Estimated by a model fitted to DFT

According to ML-estimated HSE06 hybrid DFT, the Be(Hf)-La(Hf) complex in HfO2 (space group No. 29) (remark: shallow levels aren't counted) has an acceptor ionization energy (0/-) of 1.02 eV.